At the ML-HSE06 level, CoSn$_{2}$O$_{5}$ (Cmcm) shows a high-frequency dielectric constant ε$_{∞}$ of 3.75. At the ML-r2SCAN level, TlAsO3 (Pnna) shows an electronic part of the relative permittivity at the r²SCAN level of 3.56. According to ML-HSE06, Cr(NH$_{3}$)$_{2}$(BH$_{4}$)$_{2}$ (Pbcn) has a high-frequency dielectric constant ε$_{∞}$ of 2.61. According to ML-PBEsol+U, Y$_{3}$TiOs$_{2}$O$_{9}$ (P4$_{2}$mc) has a high-frequency dielectric constant ε$_{∞}$ of 8.4. According to ML-r2SCAN, LiGaAl$_{2}$As$_{2}$Se$_{2}$ (P$\bar{4}$m2) has an electronic part of the relative permittivity at the r²SCAN level of 6.73. According to ML-r2SCAN, Tl3Al7S12 (P21) has an electronic part of the relative permittivity at the r²SCAN level of 4.86. At the ML-r2SCAN level, CsTlMgGeTe$_{4}$ (I$\bar{4}$) shows an electronic part of the relative permittivity at the r²SCAN level of 7.48. According to ML-HSE06, Cs2SrPu3O12 (P-1) has a high-frequency dielectric constant ε$_{∞}$ of 3.71. According to ML-r2SCAN, TiBaN2 (I-42d) has a high-frequency dielectric constant ε$_{∞}$ of 6.98. According to ML-HSE06, Ba3CaGeN4 (P213) has a high-frequency dielectric constant ε$_{∞}$ of 5.68. At the ML-r2SCAN level, BaSn2F6·H2O (P-1) shows an electronic part of the relative permittivity at the r²SCAN level of 2.85. At the ML-HSE06 level, GdTiNbO6 (P21/c) shows a high-frequency dielectric constant ε$_{∞}$ of 4.63. According to ML-HSEsol, Li5NdSe4 (C2/m) has a high-frequency dielectric constant ε$_{∞}$ of 4.97. At the ML-r2SCAN level, MgTiF$_{6}$ (R$\bar{3}$) shows an electronic part of the relative permittivity at the r²SCAN level of 2.22. At the ML-r2SCAN level, Rb$_{2}$SbAsS$_{4}$ (C2) shows an electronic part of the relative permittivity at the r²SCAN level of 4.53. According to ML-r2SCAN, Pb$_{3}$SbF$_{9}$ (P4/nmm) has a high-frequency dielectric constant ε$_{∞}$ of 3.26.